Within ML-HSE06 with spin–orbit coupling, a ZnCdSe (31.25% Zn)/InP heterostructure on a (001) In0.375Al0.625As substrate (remark: this method failed a lab check) is found to have an electron barrier from the first layer into the second of 0.2 eV. Within ML-HSE06 with spin–orbit coupling, an InAlAs (43.75% In)/Al0.625Ga0.375P0.3125Sb0.6875 heterostructure on a (110) InP substrate (remark: this method failed a lab check) is found to have an electron barrier from the first layer into the second of 0.3 eV. ZnS0.4375Te0.5625/In0.3125Al0.6875As0.125P0.875 on In0.25Ga0.75As(001) was studied in ML-HSE06 with spin–orbit coupling (remark: this method failed a lab check), where its electron barrier from the first layer into the second equals -0.3 eV. an InP/AlGaSb (87.5% Al) heterostructure on a (001) GaSb substrate was studied in ML-HSE06 with spin–orbit coupling (remark: this method failed a lab check), where its electron barrier from the first layer into the second equals 1.0 eV.